Estimated by a model fitted to DFT

According to ML-estimated HSE, the (Va$_{\mathrm{O}}$ + K$_{\mathrm{i}}$) complex in m-hafnia (remark: shallow levels aren't counted) has a (2+/+) level relative to the valence band maximum of 3.51 eV.

At the surrogate HSE level, the (Ti$_{\mathrm{Si}}$ + Zn$_{\mathrm{C}}$) complex in 3C-silicon carbide (remark: shallow levels aren't counted) shows a (-/2-) level relative to the valence band maximum of 1.82 eV.

At the ML-estimated HSE level, the (Sn$_{\mathrm{Al}}$ + H$_{\mathrm{i}}$) complex in sapphire (aluminum oxide) (remark: shallow levels aren't counted) shows an acceptor ionization energy (0/-) of 6.48 eV.